Estimated by a model fitted to DFT

crystal  theory  remark  work of separation [J/m2]
Fm-3m Co(111) on Fm-3m Ca(111)  ML-r2SCAN+rVV10  -  2.57
ScAlO3(001) covered by ScB12(110)  ML-r2SCAN+rVV10  this method failed a lab check: work of separation  3.06
MoSe2(0001) covered by cubic CsPbBr3(110)  ML-r2SCAN+rVV10  -  0.21
ferroelectric orthorhombic ZrO2(110) covered by Cu(100)  ML-r2SCAN+rVV10  this method failed a lab check: work of separation  1.5
LaSF(001) covered by Ba2NF(10-14)  ML-r2SCAN+rVV10  -  0.73
Rb2PtCl6(110) covered by RbBr(110)  ML-r2SCAN+rVV10  -  0.35
I4/mcm Ir3Si(001) on P4/mmm NbIr(110)  ML-r2SCAN+rVV10  -  5.83
I4/mmm NbGa3(001) on Fm-3m Ir(110)  ML-r2SCAN+rVV10  -  4.87
Ca4P2O(001) covered by HgCdTe2(100) [zincblende (110)]  ML-r2SCAN+rVV10  -  0.71
Ta4AlC3(0001) covered by Ti(10-10)  ML-r2SCAN+rVV10  -  4.55
CoSi2(111) covered by Yb(110)  ML-r2SCAN+rVV10  -  2.78
CoCr2O4(100) covered by RuS2(100)  ML-r2SCAN+rVV10  -  1.81
CaCd2P2(10-11) covered by CaCd2As2(0001)  ML-r2SCAN+rVV10  -  0.93
rhombohedral Al2O3(0001) covered by CaS(100)  ML-r2SCAN+rVV10  -  1.42
Pm-3m Ti3AlN(100) on Cmcm CrB(111)  ML-r2SCAN+rVV10  -  3.91
InBO3(10-11) covered by Cd(10-10)  ML-r2SCAN+rVV10  this method failed a lab check: work of separation  0.89
Im-3m W(111) on P-3m1 HfTe2(0001)  ML-r2SCAN+rVV10  -  1.49
MgF2(110) covered by Cu(110)  ML-r2SCAN+rVV10  this method failed a lab check: work of separation  0.63
Sr3As4(010) covered by Pt2Si(112)  ML-r2SCAN+rVV10  this method failed a lab check: work of separation  1.53
Ca3WO6(010) covered by ZrTe(10-10)  ML-r2SCAN+rVV10  this method failed a lab check: work of separation  0.34
Ba5Nb4O15(0001) covered by LaInO3(110)  ML-r2SCAN+rVV10  -  1.17
Hf(0001) covered by Ti(10-11)  ML-r2SCAN+rVV10  -  4.11
TlCl(100) covered by SrSb2O6(10-12)  ML-r2SCAN+rVV10  -  0.45
ScPt(111) covered by Pt3Si(110)  ML-r2SCAN+rVV10  -  3.24
Mg(10-11) covered by BaAg5(10-10)  ML-r2SCAN+rVV10  -  1.7
P63/mmc TiSe(10-10) on Fd-3m HfW2(100)  ML-r2SCAN+rVV10  -  2.82
P4/mmm NbRu(111) on Pm-3m ZrRh3(110)  ML-r2SCAN+rVV10  -  5.69
trigonal La2O3(0001) covered by Fe3Al(111)  ML-r2SCAN+rVV10  this method failed a lab check: work of separation  2.41
LaYO3(100) covered by MnF2(100)  ML-r2SCAN+rVV10  -  1.45
P6/mmm ThNi2(10-10) on P21/m MoTe2(001)  ML-r2SCAN+rVV10  -  1.81
TiTe2(0001) covered by MnAl(001)  ML-r2SCAN+rVV10  -  1.42
MgO(100) covered by SrCaSi(100)  ML-r2SCAN+rVV10  -  0.39